Machine-learning estimates, not calculations

| Crystal | Functional | Remark | Work of separation [J/m²] |
|---|---|---|---|
| monoclinic ZrTe₃(001) on top of tetragonal CuInS₂(101) | ML-estimated r²SCAN+rVV10 | this method failed a lab check: work of separation | 0.3 |
| cubic TbHg(100) on top of β′-NbRu(110) | ML-estimated r²SCAN+rVV10 | - | 3.5 |
| P-3m1 SiTe2(0001) on Pnma PdSi(111) | ML-estimated r²SCAN+rVV10 | - | 1.2 |
| Fm-3m Cu(111) on P63/mmc MoSe2(0001) | ML-estimated r²SCAN+rVV10 | this method failed a lab check: work of separation | 1 |